The following values are all machine-learning estimates of the named functional's results, rather than calculations or measurements. Some random noise has been added.

Q: What is the surrogate r²SCAN work of separation for the Pb(001)/WO$_2$(111) stack with 1.67 ML of hydrogen between the layers (remark: not checked against measurements)? A: 0.06 J m-2.
Estimated neutral-state binding energy for an adsorbed manganese atom as a nearest neighbour of an adsorbed vanadium atom in WSe$_2$ monolayer (surrogate HSE06): 2.2 eV.
The E_bind for neutral defects (positive = bound) for the P–Ru complex (P_Ge–Ru_i) in zinc blende SiGe (ordered alloy), according to surrogate HSE06, is 0.66 eV.
For polar orthorhombic hafnia-structured ZrO$_2$(110) covered first with boron at a coverage of 1 ML and then with Ga(010) (remark: this method failed a lab check: a work of adhesion's change between two substrates), the relaxed separation energy per unit area expected from surrogate r²SCAN+rVV10 is about 1.30 J m-2.
We report the surrogate r²SCAN segregation energy (minimum dopant energy over interface sites minus its energy within the semiconductor) for tellurium at a site normally held by Si at an interface site in the TiB/Si(110) stack (remark: an idealized interface) as -2.0 eV.
Checked the surrogate r²SCAN interface segregation energy (referenced to the dopant inside the semiconductor, negative if the best interface site attracts it) for Ta$_{0.7}$Ga$_{0.3}$O$_{2.2}$ on Si(001) with the vanadium interstitial at the interface (remark: an idealized interface; a learned potential made the glass) and got about -0.13 eV.
If you need the incremental binding energy (separate cluster and interstitial minus the combined complex, all neutral) for diamond cubic Si (Fd-3m) containing an extra tungsten atom between lattice sites attached to a dopant-vacancy complex of composition N4V, surrogate HSE06 gives 0.0 eV.
